Machine-learning estimates for known or invented materials

Formula; Method; Remark; Result
Ca2Pt3O8(0001) covered by CeO2(111); ML-r2SCAN+rVV10 with HSE06 band edges; -; VBM of CeO2 relative to Ca2Pt3O8 -1.83 eV
BaO(100) covered by CaO(100), lattice match 2; ML-r2SCAN+rVV10 with HSE06 band edges; -; VBM of CaO relative to BaO -0.68 eV
CeO2(110) covered by YAlO3(001); ML-r2SCAN+rVV10 with HSE06 band edges; -; VBM of YAlO3 relative to CeO2 0.04 eV
Fm-3m Xe(110) on I41/amd ZrSiO4(100); ML-r2SCAN+rVV10 with HSE06 band edges; -; VBM of Xe relative to ZrSiO4 0.86 eV
CaCN2(01-12) covered by Cs2SnCl6(111); ML-r2SCAN+rVV10 with HSE06 band edges; -; VBM of Cs2SnCl6 relative to CaCN2 -2.74 eV
SiO2(110) (I-42d) covered by Er2O2Se(01-11); ML-r2SCAN+rVV10 with HSE06 band edges; 4f levels left out; VBM of Er2O2Se relative to SiO2 3.73 eV
AgScSe2(0001) covered by CaAgP(10-10), lattice match 2; ML-r2SCAN+rVV10 with HSE06 band edges; -; VBM of CaAgP relative to AgScSe2 1.22 eV
CrCl3(0001) covered by InF3(01-12); ML-r2SCAN+rVV10 with HSE06 band edges; -; VBM of InF3 relative to CrCl3 -2.96 eV
P63mc CdS(10-10) on Fm-3m MgSe(100); ML-r2SCAN+rVV10 with HSE06 band edges; -; VBM of CdS relative to MgSe -0.53 eV
Fm-3m BaTe(100) on C2/c Ta2O5(111); ML-r2SCAN+rVV10 with HSE06 band edges; -; VBM of BaTe relative to Ta2O5 3.04 eV
PrOCl(001) covered by AlP(100), lattice match 2; ML-r2SCAN+rVV10 with HSE06 band edges; 4f levels left out; VBM of AlP relative to PrOCl 2.42 eV
TiCoSb(110) covered by IrF3(10-11); ML-r2SCAN+rVV10 with HSE06 band edges; -; VBM of IrF3 relative to TiCoSb -0.53 eV